the Sc6GaSb2(10-11) surface (No. 189) was studied in ML-r²SCAN, where its direction-averaged surface stress (tensile positive) equals 0.54 N/m.
Within ML-r²SCAN, Rb3Na2OsO6 (No. 12) is found to have a crystallographic density D_x of 5.19 g cm⁻³.
Ba2BiNbO6 (No. 12) was studied in ML-r²SCAN shifted to the HSE06 gap, where its optical birefringence at 589 nm equals 0.0146.
Na6Li6MgO7 (R-3) was studied in ML-r²SCAN with spin–orbit coupling, where its spin-splitting parameter α of the conduction band equals 0.0000 eV Å.